Approximate values from a learned model for materials that may not exist (not first-principles results).

Calculations on NbCuCa2O6 (0 1 1) [P21/c] with ML-r2SCAN yield an IP of 5.44 eV.
With ML-r²SCAN+rVV10, we obtain for Bi5Sn2Ni3 [P-1] a predicted bandgap energy of 0.00 eV.
With ML-r2SCAN, we obtain for In2Co3 (02-21) [R-3m] a WF of 4.36 eV.
Calculations on SnAuCa2 [Fm-3m] with ML-r2SCAN yield a predicted bandgap energy of 0.00 eV.
Calculations on bilayer TaTe4Br with ML-r²SCAN+rVV10 (remark: this method failed a lab check) yield an energy per unit area required to separate the layers of 0.300 J/m2.
Calculations on Pd2CaGe (1 0 1) [Pmmn] with ML-r2SCAN yield an E_ads(H) from r2SCAN of -0.53 eV.
Calculations on V7PtCa12O32 [P1] with ML-r2SCAN yield a K_0 of 83 GPa.
Calculations on a palladium atom occupying a calcium lattice site in double perovskite ScCa2SbO6 with ML-HSE06 (remark: further charges may be stable) yield an E(+1/0) - E_VBM of 1.91 eV.
With ML-r2SCAN, we obtain for a dilute Y impurity in body-centered tetragonal indium a solution energy referenced to the solute's elemental chemical potential of -1.50 eV.
With ML-r²SCAN with hybrid band edges, we obtain for a film of a-Hf0.9Be0.1O1.9 on Si (remark: a learned potential made the glass; this method failed a lab check) a conduction band discontinuity ΔE_c (positive if higher in the insulator) of 1.58 eV.
Calculations on Co2Ga3TiO9 [R3] with ML-r2SCAN yield an effective mass of a hole (m*_h) of 8.0 m0.
Calculations on La24Cr3Bi2PPd10 [Immm] with ML-r2SCAN yield a Drude plasma energy ħΩ_p of 1.49 eV.